These calculated values have been blurred a little, so none is exact

When Mn substituting for Ga and a single Ga interstitial on neighbouring sites in wurtzite GaN (P63mc) is calculated with approximate HSE06 (remark: Mn_Ga–Ga_i(+2) has rearranged away from the named sites; Mn_Ga–Ga_i(+1) has rearranged away from the named sites), the ε(+2/+1) referenced to the valence band edge is 2.47 eV.
When Ti on Hf's site next to a vacancy of Hf in hafnon, HfSiO4 is calculated with approximate HSE06 (remark: Ti_Hf–v_Hf(-4) may not be converged), the position of the -2/-4 level above the VBM is 1.86 eV.
We ran approximate HSE06 on the C_O-La_Zr pair in Hf0.5Zr0.5O2 in hafnia's polar orthorhombic form, with Hf and Zr in alternate (001) planes and found that its ε(-1/-3) − E_V is 4.11 eV.
When Ca replacing an Al atom paired with substitutional F on the O sublattice in α-Al2O3 is calculated with approximate HSE06, the +1/0 level, VBM-referenced is 0.5 eV.
We ran approximate HSE06 on the Be_Al-Be_Al complex in wurtzite AlN and found that its -1/-2 ionization level above the VBM is 1.9 eV.
When a complex of the In monovacancy and substitutional Ga on the In site at nearest-neighbour separation in bixbyite In2O3 (Ia-3) is calculated with approximate HSE06 (remark: Ga_In–v_In(+2) can rearrange into a lower defect; the host may rearrange around Ga_In–v_In(+2); the host may rearrange around Ga_In–v_In(+1)), the ε(+2/+1) − E_V is 0.75 eV.
When yttrium in place of one hafnium atom in polar orthorhombic HfO2 is calculated with approximate HSE06 (remark: the host may rearrange around Y_Hf(+1)), the transition level above valence band (+1/0) is 0.41 eV.
We ran approximate HSE06 on a single Zn atom replacing Si and P substituting for Si on neighbouring sites in silicon and found that its ε(0/-1) above the valence band maximum is 0.26 eV.
We ran approximate HSE06 on a complex of interstitial H and Mg at a site normally held by Ti at nearest-neighbour separation in rutile (TiO2) (remark: sensitive to the host's soft mode; the host may rearrange around Mg_Ti–H_i(+2); the host may rearrange around Mg_Ti–H_i(+1)) and found that its +2/+1 charge-state transition energy above the VBM is 0.42 eV.
We ran approximate HSE06 on P on C's site next to a vacancy of C in 4H-SiC and found that its +1/-1 ionization level above the VBM is 2.81 eV.
When Hf in place of one Zr atom next to Ta in place of one Zr atom in monoclinic ZrO2 (P21/c) is calculated with approximate HSE06, the location of ε(+1/0) above the valence band edge is 4.36 eV.
We ran approximate HSE06 on sodium on the strontium site paired with scandium on the titanium site in tetragonal SrTiO3 (remark: sensitive to the host's soft mode; the perfect host can distort, which the reference lacks; the host may rearrange around Na_Sr–Sc_Ti(0)) and found that its E(0/-2) − E_VBM is 1.08 eV.